Estimates, from a fitted model

# ML-estimated volume per atom [Å³]; ML-estimated Debye characteristic temperature [K]; ML-estimated bulk modulus B [gigapascals]; ML-estimated melting point [K]; ML-estimated indentation hardness [GPa]
YPdPt | 18.37 260 150 1900 5.9
Cd4Sb2Br3 | 30.3 150 29.2 770 1.20
LiAgC2N2 | 16.72 200 20.7 500 1.51
K10Ga2Ir3Se14 | 28.4 170 22.7 1000 1.49